These calculated values have been blurred a little, so none is exact

approximate HSE06 run on wurtzite GaN, Ca at a site normally held by Ga paired with the Mg_Ga substitutional defect at nearest-neighbour distance (remark: the host may rearrange around Ca_Ga–Mg_Ga(+1)) finished: charge-conserving binding energy for Ca_Ga(+1) + Mg_Ga(0) → Ca_Ga–Mg_Ga(+1) = 0.71 eV
approximate HSE06 run on zinc-blende AlAs in F-43m, vacancy on the As sublattice and the H interstitial side by side finished: binding energy (positive if they attract) (v_As(+1) + H_i(-1) → v_As–H_i(0)) = 2.08 eV
approximate HSE06 run on polar orthorhombic HfO2, V_Hf-H_i complex (remark: v_Hf(-4) may not be converged; v_Hf can rearrange into a lower defect) finished: fixed-charge binding energy for v_Hf(-4) + H_i(+1) → v_Hf–H_i(-3) = 2.7 eV
approximate HSE06 run on 4H-SiC in P63mc, Ge on the Si site beside F at a C site finished: complex binding energy for total charge +1 = 0.43 eV
approximate HSE06 run on cubic Y2O3, nearest-neighbor pair of interstitial H and a Zr atom occupying an Y site finished: binding energy (positive if they attract) (Zr_Y(+1) + H_i(-1) → Zr_Y–H_i(0)) = 0.24 eV
approximate HSE06 run on silicon, platinum in place of one silicon atom paired with tin in place of one silicon atom finished: fixed-charge binding energy for Pt_Si(+1) + Sn_Si(0) → Pt_Si–Sn_Si(+1) = 0.38 eV
approximate HSE06 run on wurtzite AlN in P63mc, Si at a site normally held by Al with substitutional Ge on the Al site as its nearest neighbour finished: neutral complex dissociation energy = 1.99 eV
approximate HSE06 run on theta-Al2O3, empty Al lattice site adjacent to N on the O sublattice (remark: N_O–v_Al can rearrange into a lower defect) finished: neutral-state association energy = 3.37 eV